Estimated by a model fitted to DFT

Compound & Theory & Remark & Work of separation [J/m²] \\
\hline
ZnPdF$_6$(01-12) on Si$_2$N$_2$O(110) & surrogate r2SCAN+rVV10 & - & 2.04 \\
tetragonal YSi$_2$(001) on Sb$_2$AsS$_2$(20-1) & surrogate r2SCAN+rVV10 & this method failed a lab check: work of separation & 0.59 \\
C(0001) (graphite type)–Au(111) interface & surrogate r2SCAN+rVV10 & this method failed its lab check & 0.47 \\
P63/m Si3N4(10-10) on R-3m SnSb2Te4(0001) & surrogate r2SCAN+rVV10 & - & 0.75 \\
FePd(001) on SrMoO$_4$(001) & surrogate r2SCAN+rVV10 & this method failed a lab check: work of separation & 1.45 \\
TaN(11-20) [P-62m] on InGaAs$_2$(001) [zincblende (100)] & surrogate r2SCAN+rVV10 & this method failed a lab check: work of separation & 0.86 \\
TaNi$_2$(001) on Li$_3$TaO$_4$(001) & surrogate r2SCAN+rVV10 & this method failed a lab check: work of separation & 1.95 \\
ScB$_2$(11-20) on SiO$_2$(001) [I-42d] & surrogate r2SCAN+rVV10 & this method failed a lab check: work of separation & 2.72 \\
bismite-structured Bi$_2$O$_3$(010)–AgMg(110) interface & surrogate r2SCAN+rVV10 & this method failed a lab check: a work of adhesion's change between two substrates & 0.75 \\
Bi$_2$Al$_4$O$_9$(010) on AlGaAs$_2$(112) [zincblende (110)] & surrogate r2SCAN+rVV10 & - & 0.79 \\
CaZn$_2$As$_2$(0001) on AlF$_3$(01-12) & surrogate r2SCAN+rVV10 & - & 0.32 \\
LaH$_2$(110) on Pt$_3$Si(10-1) & surrogate r2SCAN+rVV10 & - & 2.45 \\
HfO$_2$(−111) (baddeleyite type)–Ca(111) interface & surrogate r2SCAN+rVV10 & this method failed a lab check: a work of adhesion's change between two substrates & 1.31 \\
Pnma PdSi(011) on Pm-3m PaIr3(110) & surrogate r2SCAN+rVV10 & - & 3.97 \\
Pt$_2$Si(101) on WSi$_2$(110) & surrogate r2SCAN+rVV10 & - & 3.52 \\
Na(100) on La$_2$O$_2$Te(103) & surrogate r2SCAN+rVV10 & this method failed a lab check: work of separation & 0.47 \\
LaRh(010) on Pt(111) & surrogate r2SCAN+rVV10 & - & 3.53 \\
CuAu(101) on HfO2(110) (polar orthorhombic hafnia structure) & surrogate r2SCAN+rVV10 & this method failed a lab check: a work of adhesion's change between two substrates & 1.24 \\
AlB$_2$(10-11) on KBr(110) & surrogate r2SCAN+rVV10 & this method failed a lab check: work of separation & 0.31 \\
Nb$_5$Se$_4$(100) on YB$_2$(10-11) & surrogate r2SCAN+rVV10 & - & 1.3 \\
BeO(11-20) on CsAu(110) & surrogate r2SCAN+rVV10 & - & 0.37 \\
Mo$_3$Si(100) on Sc$_2$Te$_3$(001) & surrogate r2SCAN+rVV10 & this method failed a lab check: work of separation & 1.67 \\
HfSi$_2$(010) on Ti$_2$N(111) & surrogate r2SCAN+rVV10 & - & 4.21 \\
Cmce Ga(100) on Pm-3m TiRe(100) & surrogate r2SCAN+rVV10 & - & 4.2 \\
Pm-3n Mo3Ga(110) on Pm-3m YAg(110) & surrogate r2SCAN+rVV10 & - & 3.25 \\
LaS(100) on YB$_4$(110) & surrogate r2SCAN+rVV10 & - & 2.14 \\
scheelite-structured CaWO$_4$(001)–K(110) interface & surrogate r2SCAN+rVV10 & this method failed a lab check: a work of adhesion's change between two substrates & 0.56 \\
NbGa$_3$(001) on Ag$_2$O(100) & surrogate r2SCAN+rVV10 & this method failed a lab check: work of separation & 3.02 \\
ThGe(100) on BaBiO$_3$(111) & surrogate r2SCAN+rVV10 & this method failed a lab check: work of separation & 2.85 \\
NaScO$_2$(10-14) on GdScO$_3$(100) & surrogate r2SCAN+rVV10 & - & 1.37 \\
Fm-3m Ag(111) on P6/mmm YCo5(10-10) & surrogate r2SCAN+rVV10 & - & 2.63 \\
NbC(100) on SrS$_2$(001) & surrogate r2SCAN+rVV10 & this method failed a lab check: work of separation & 1.58 \\